Surrogate-model predictions

{"compound": "rhombohedral Ge₄As₂Te₇(0001)/rhombohedral SnSb₂Te₄(0001) junction", "method": "estimated r²SCAN+rVV10", "separation work [J/m^2]": 0.3}
{"compound": "D0a Cu₃Al(021)/B1 MgO(100) junction", "method": "estimated r²SCAN+rVV10", "remark": "this method failed a lab check: work of separation", "separation work [J/m^2]": 0.8}
{"compound": "AgMg(110)–Si-ended La₂SiO₅(010) interface", "method": "estimated r²SCAN+rVV10", "remark": "this method failed a lab check: a work of adhesion's change between two substrates", "ideal work of separation (W_sep) [J/m^2]": 0.8}
{"compound": "rhombohedral PdCoO₂(01-12)/inverse perovskite Ti₃AlN(100) junction", "method": "estimated r²SCAN+rVV10", "separation work [J/m^2]": 3.4}
{"compound": "face-centered cubic Pt(110)/monoclinic TiO(201) junction", "method": "estimated r²SCAN+rVV10", "separation work [J/m^2]": 4.3}
{"compound": "rutile-type IrO₂(110)/tetragonal FePd(101) junction", "method": "estimated r²SCAN+rVV10", "separation work [J/m^2]": 2.9}
{"compound": "CsCl-type TiRe(111)/cubic Cs₂TeCl₆(111) junction", "method": "estimated r²SCAN+rVV10", "remark": "this method failed a lab check: work of separation", "separation work [J/m^2]": 1.3}
{"compound": "P6/mmm ThNi2(10-10) on P-3m1 Ta2C(01-11)", "method": "estimated r²SCAN+rVV10", "separation work [J/m^2]": 4.1}
{"compound": "Fm-3m TiN(100) on I4/mmm Y2BiO2(001)", "method": "estimated r²SCAN+rVV10", "separation work [J/m^2]": 1.6}
{"compound": "body-centered cubic Na(110)/B1 KF(100) junction", "method": "estimated r²SCAN+rVV10", "remark": "this method failed a lab check: work of separation", "separation work [J/m^2]": 0.2}
{"compound": "P-3m1 PtSe2(0001) on P-3m1 Sb2Te(0001)", "method": "estimated r²SCAN+rVV10", "separation work [J/m^2]": 0.3}
{"compound": "Re(0001)–polar orthorhombic hafnia-type HfO₂(110) interface", "method": "estimated r²SCAN+rVV10", "remark": "this method failed a lab check: a work of adhesion's change between two substrates", "ideal work of separation (W_sep) [J/m^2]": 1.9}
{"compound": "Im-3m V(110) on I4/mmm TiAl3(001)", "method": "estimated r²SCAN+rVV10", "separation work [J/m^2]": 4.1}
{"compound": "face-centered cubic Au(100)/1T-PtTe₂(0001) junction", "method": "estimated r²SCAN+rVV10", "separation work [J/m^2]": 1.2}
{"compound": "tetragonal MoB(001)/monoclinic Pt₆Si₅(001) junction", "method": "estimated r²SCAN+rVV10", "separation work [J/m^2]": 3.6}
{"compound": "tetragonal NbAs(101)/tetragonal Hf₃Ge₂(111) junction", "method": "estimated r²SCAN+rVV10", "separation work [J/m^2]": 3.4}
{"compound": "monoclinic HfZrO₄(001) [ferroelectric hafnia (100)]/cubic BP(100) junction", "method": "estimated r²SCAN+rVV10", "separation work [J/m^2]": 2.1}
{"compound": "orthorhombic YSi(010)/rhombohedral Ti₂O₃(0001) junction", "method": "estimated r²SCAN+rVV10", "separation work [J/m^2]": 2.2}
{"compound": "Pnma MoO3(100) on Fm-3m CdF2(111)", "method": "estimated r²SCAN+rVV10", "separation work [J/m^2]": 0.2}
{"compound": "hexagonal Zr₅Al₃C(10-10)/cubic perovskite KMgH₃(100) junction", "method": "estimated r²SCAN+rVV10", "remark": "this method failed a lab check: work of separation", "separation work [J/m^2]": 0.7}
{"compound": "chalcopyrite CaGeN₂(001)/cubic C(100) junction", "method": "estimated r²SCAN+rVV10", "separation work [J/m^2]": 4.3}
{"compound": "TiN(001)–LiYF₄(112) interface", "method": "estimated r²SCAN+rVV10", "remark": "this method failed a lab check: a work of adhesion's change between two substrates", "ideal work of separation (W_sep) [J/m^2]": 1}
{"compound": "hexagonal ZrB₂(10-11)/hexagonal MoS₂(0001) junction", "method": "estimated r²SCAN+rVV10", "remark": "this method failed a lab check: work of separation", "separation work [J/m^2]": 0.8}
{"compound": "I-42d AgInS2(101) on P-3m1 Sm2O2S(0001)", "method": "estimated r²SCAN+rVV10", "separation work [J/m^2]": 0.6}
{"compound": "Fd-3m HfW2(100) on R32 Ni3S2(10-11)", "method": "estimated r²SCAN+rVV10", "separation work [J/m^2]": 3.8}
{"compound": "rhombohedral La₄Ti₃O₁₂(0001)/rhombohedral MgB₉N(0001) junction", "method": "estimated r²SCAN+rVV10", "separation work [J/m^2]": 1.3}
{"compound": "Pnma LaGaO3(100) on F-43m BeTe(100)", "method": "estimated r²SCAN+rVV10", "separation work [J/m^2]": 1.5}
{"compound": "tetragonal InGaP₂(112) [zincblende (110)]/tetragonal CuBSe₂(101) junction", "method": "estimated r²SCAN+rVV10", "separation work [J/m^2]": 1}
{"compound": "P21/m MoTe2(001) on Im-3m Ra(100)", "method": "estimated r²SCAN+rVV10", "separation work [J/m^2]": 1}
{"compound": "I4/mmm NbPd3(112) on R-3 MgPdF6(01-12)", "method": "estimated r²SCAN+rVV10", "remark": "this method failed a lab check: work of separation", "separation work [J/m^2]": 3.5}
{"compound": "bct In(001)/tetragonal NbPd₃(112) junction", "method": "estimated r²SCAN+rVV10", "separation work [J/m^2]": 2.6}
{"compound": "columbite-type CaNb₂O₆(100)/rhombohedral NiTiO₃(0001) junction", "method": "estimated r²SCAN+rVV10", "separation work [J/m^2]": 1.6}